ML estimates for known or invented materials:

Within ML-r2SCAN+rVV10, P-3m1 Mg3Sb2(0001) on P63/mmc BN(0001) (remark: this method failed a lab check) is found to have a work of separation of 0.3 J m-2.
Within ML-r2SCAN+rVV10, Ia-3 In2O3(100) on F-43m GaSb(110) (remark: this method failed a lab check) is found to have a work of separation of 1.4 J m-2.
Within ML-r2SCAN+rVV10, MgB₂(10-11) grown on CdCl₂(0001), coincidence cell 2 (remark: this method failed a lab check) is found to have a work of separation of 0.3 J m-2.
Within ML-r2SCAN+rVV10, CuSbS₂(001) grown on HfSe₃(001) (remark: this method failed a lab check) is found to have a work of separation of 0.3 J m-2.
Within ML-r2SCAN+rVV10, Aem2 Ta3S2(010) on I41/amd Mg2NF(001) (remark: this method failed a lab check) is found to have a work of separation of 0.5 J m-2.
P42/mnm RuO2(110) on P21/c CaTiSiO5(100) was studied in ML-r2SCAN+rVV10 (remark: this method failed a lab check), where its work of separation equals 1.1 J m-2.
Al(100) grown on Sc₂Si₂O₇(010) was studied in ML-r2SCAN+rVV10 (remark: this method failed a lab check), where its work of separation equals 0.9 J m-2.
Within ML-r2SCAN+rVV10, CdAs₂O₆(10-10) grown on In₂Si₂O₇(110) (remark: this method failed a lab check) is found to have a work of separation of 1.1 J m-2.
Within ML-r2SCAN+rVV10, BP(111)B grown on GaBO₃(10-14) (remark: this method failed a lab check) is found to have a work of separation of 1.3 J m-2.
Within ML-r2SCAN+rVV10, P-3m1 MgCl2(0001) on I-42d MgGeAs2(101) (remark: this method failed a lab check) is found to have a work of separation of 0.2 J m-2.
SrRuO₃(010) grown on Y₂BiO₂(103) was studied in ML-r2SCAN+rVV10 (remark: this method failed a lab check), where its work of separation equals 2.6 J m-2.
BaCu₂S₂(100) grown on zinc-blende InN(100) was studied in ML-r2SCAN+rVV10 (remark: this method failed a lab check), where its work of separation equals 2.2 J m-2.
Fd-3m ZnGa2O4(110) on F-43m VFeSb(110) was studied in ML-r2SCAN+rVV10 (remark: this method failed a lab check), where its work of separation equals 2.1 J m-2.
monoclinic ZrO₂(110) grown on ZnSnF₆(11-20) was studied in ML-r2SCAN+rVV10 (remark: this method failed a lab check), where its work of separation equals 1.4 J m-2.
LiF(100) grown on SiC(111)B [F-43m], coincidence cell 2 was studied in ML-r2SCAN+rVV10 (remark: this method failed a lab check), where its work of separation equals 0.8 J m-2.
Within ML-r2SCAN+rVV10, R3m MoS2(0001) on Pca21 ZrO2(110) (remark: this method failed a lab check) is found to have a work of separation of 0.5 J m-2.